Q: What does ML-r2SCAN+rVV10 give for Mg12SbS10I (P-4m2)?
A: The total magnetic moment per atom is 0.000 μB/atom.

Task: estimate the ML-DFT (r2SCAN) result for Eu2RhH7 (C2/c).
Answer: lowest plasmon energy 12.9 eV

Q: What does ML-HSE06 + spin-orbit coupling give for InGaAs (62.5% In)/In0.375Al0.625As0.6875Sb0.3125, pseudomorphic on In0.5Al0.5As(001)?
A: The estimated band gap of In0.375Al0.625As0.6875Sb0.3125 is 1.31 eV.

Q: What does ML-r2SCAN+rVV10 give for LiTaSe2 (R3m)?
A: The vibrational Helmholtz free energy at 600 K is -133 meV/atom.

Task: estimate the ML-DFT (r2SCAN) result for CaPt7Ni5 (Imm2).
Answer: interband contribution to ε2 at 1 eV 53.8

Q: What does ML-r2SCAN+U give for ZnCr3In2SeO13 (Cmmm)?
A: The Curie–Weiss θ is 34 K.

Task: estimate the ML-DFT (r2SCAN) result for TlB15As8P8 (C2).
Answer: C11 297 GPa

Task: estimate the ML-DFT (r2SCAN) result for Hf2In2GaPb3 (Pmmm).
Answer: interband contribution to ε2 at 1.25 eV 37.8

Q: What does ML-r2SCAN+U+rVV10 give for V(CO3)(SO4) (C2/m)?
A: The splitting between the lowest CB and the next like-spin CB is 0.04 eV.

Task: estimate the ML-r2SCAN+rVV10 result for BaZrSc2US10 (P-31c).
Answer: average volume per atom 26.1 Å^3/atom

Task: estimate the ML-r2SCAN+rVV10 result for Te-La-Ag glass (33 at.% La and 15 at.% Ag, balance Te) (remark: a learned potential made the glass).
Answer: average coordination number Z 5.4

Q: What does ML-r2SCAN+U give for Cs3NiO3 (P-1)?
A: The average volume per atom is 24.1 Å^3/atom.